Estimated by a model fitted to DFT

With estimated HSE06, we obtain for vacancy-assisted diffusion of substitutional tantalum on gallium sites in GaP (F-43m) (zinc-blende, q = -1) a migration barrier of 2.22 eV.

Calculations on Pd migration by the interstitial mechanism in SiGe (F-43m) (ordered zinc-blende, charge +2) with ML-predicted HSE06 yield a migration barrier of 0.63 eV.

With surrogate HSE06, we obtain for the fluorine–phosphorus complex (F_N–P_Ga) in alpha-GaN an association energy for F_N (q = 0) + P_Ga (q = 0) ⇌ (F_N–P_Ga) (q = 0) (> 0 is attractive) of 1.6 eV.

With ML-estimated HSE06, we obtain for germanium diffusing interstitially in AlAs (F-43m) (zinc-blende, q = +2) a migration barrier of 1.29 eV.

With ML-estimated HSE06, we obtain for the silver–nitrogen complex (Ag_Si–N_i) in alpha-quartz SiO2 (P3_221) (remark: shallow levels aren't counted) a (-2/-3) charge transition level above the VBM of 6.1 eV.

With ML-predicted HSE06, we obtain for a hydrogen interstitial defect paired with a vanadium interstitial defect in cubic Y2O3 an association energy for H_i (q = +1) + vanadium_i (q = +3) ⇌ (H_i–vanadium_i) (q = +4) (> 0 is attractive) of -0.76 eV.

With ML-HSE06, we obtain for the rhenium–selenium complex (Re_Be–Se_O) in wurtzite BeO an association energy for Re_Be (q = -2) + Se_O (q = 0) ⇌ (Re_Be–Se_O) (q = -2) (> 0 is attractive) of 1.31 eV.

With surrogate HSE06, we obtain for the gallium–iron complex (Ga_B–Fe_i) in cubic BAs (F-43m) an association energy for Ga_B (q = 0) + Fe_i (q = +1) ⇌ (Ga_B–Fe_i) (q = +1) (> 0 is attractive) of 0.13 eV.

Calculations on the barium–sodium complex (Ba_Sn–Na_Sn) in rutile SnO2 with surrogate HSE06 yield an association energy for neutral pair from neutral constituents (> 0 is attractive) of 2.57 eV.

Calculations on Cr migration by the interstitial mechanism in LaAlO3 (R-3c) (rhombohedral, charge +1) with estimated r2SCAN yield a migration barrier of 1.46 eV.

With ML-predicted HSE06, we obtain for the boron–vacancy complex (B_Al–V_O) in α-Al2O3 (R-3c) an association energy for neutral pair from neutral constituents (> 0 is attractive) of 0.44 eV.

With ML-HSE06, we obtain for La on Hf's site next to a vacancy of Hf in monoclinic HfO2 (P21/c) an association energy for La_Hf (q = -1) + V_Hf (q = -4) ⇌ (La_Hf–V_Hf) (q = -5) (> 0 is attractive) of -0.21 eV.